## triclinic Pb<sub>12</sub>H<sub>13</sub>BrO<sub>6</sub> [P-1]
ML-r2SCAN+rVV10 shifted to the HSE06 gap results
birefringence Δn at 589 nm: 0.10